Estimated by a model fitted to DFT

According to ML-predicted r2SCAN+rVV10, a Cr3Si (110)/Au (110) stack has a separation work of 3.82 J m⁻².
At the ML-predicted r2SCAN+rVV10 level, Be(0001) on GaPO4(01−12) (berlinite structure) (remark: this method failed a lab check: a work of adhesion's change between two substrates) shows an ideal work of separation (W_sep) of 1.24 J m⁻².
At the ML-predicted r2SCAN+rVV10 level, W(110) on YVO4(100) (zircon structure) (remark: this method failed a lab check: a work of adhesion's change between two substrates) shows an ideal work of separation (W_sep) of 1.4 J m⁻².
According to ML-predicted r2SCAN+rVV10, a ScNi2 (100)/Mo2N (001) stack has a separation work of 3.34 J m⁻².
At the ML-predicted r2SCAN+rVV10 level, a La2O2S (0001)/SrMg2Sb2 (0001) stack shows a separation work of 0.93 J m⁻².
At the ML-predicted r2SCAN+rVV10 level, a Co2B (110)/Ni3Se2 (10-11) stack shows a separation work of 2.56 J m⁻².
At the ML-predicted r2SCAN+rVV10 level, a β-Co (111)/HoHg (110) stack shows a separation work of 2.95 J m⁻².
At the ML-predicted r2SCAN+rVV10 level, a CuAu (110)/HgCdTe2 (100) [zincblende (110)] stack (remark: this method failed a lab check: work of separation) shows a separation work of 1.05 J m⁻².
According to ML-predicted r2SCAN+rVV10, a TaN (11-20) [P-6m2]/WSe2 (0001) stack (remark: this method failed a lab check: work of separation) has a separation work of 1.18 J m⁻².
According to ML-predicted r2SCAN+rVV10, a HfC (100)/Sb2Se3 (100) stack (remark: this method failed a lab check: work of separation) has a separation work of 0.57 J m⁻².
At the ML-predicted r2SCAN+rVV10 level, a Mo (100)/GeS (100) stack (remark: this method failed a lab check: work of separation) shows a separation work of 2.74 J m⁻².
According to ML-predicted r2SCAN+rVV10, P63/mmc Ru(10-11) on I4/mcm Ta5Ge3(101) has a separation work of 5.35 J m⁻².
At the ML-predicted r2SCAN+rVV10 level, Pb (111) deposited on rutile-type SnO2 (110) (remark: this method failed a lab check: a work of adhesion's change between two substrates) shows an ideal work of separation (W_sep) of 0.97 J m⁻².
At the ML-predicted r2SCAN+rVV10 level, Fe (110) deposited on β-YF3-type YF3 (111) (remark: this method failed a lab check: a work of adhesion's change between two substrates) shows an ideal work of separation (W_sep) of 0.89 J m⁻².
At the ML-predicted r2SCAN+rVV10 level, a Cd (0001)/NiSb (10-11) stack shows a separation work of 1.66 J m⁻².
According to ML-predicted r2SCAN+rVV10, a PdGe (101)/TaB (111) stack has a separation work of 3.2 J m⁻².